1. LaH2Si2 (R-3m): ML-r²SCAN speed of sound (longitudinal) 5.42 km s⁻¹
2. rhombohedral N2Cu3Zn2 (No. 166): ML-r²SCAN stiffness coefficient c33 238 GPa
3. Cs4Cu6O5 (P63/m), (0001) surface, from the bulk band edges: ML-r2SCAN+U conduction band minimum below the vacuum level 1.01 eV
4. tetragonal Li2Ca24Hf9Mg12Ni6 (No. 111): ML-r²SCAN minimum unscreened plasma frequency 1.23 eV